Estimated by a model fitted to DFT

hexagonal CaAgAs(101̄0) on zinc-blende ZnTe(111)B | ML-estimated r2SCAN+rVV10 | work of separation 1.03 J/m²
Pnma ZrPtGe(100) on Pnnm Pd2B(010) | ML-estimated r2SCAN+rVV10 | work of separation 3.67 J/m²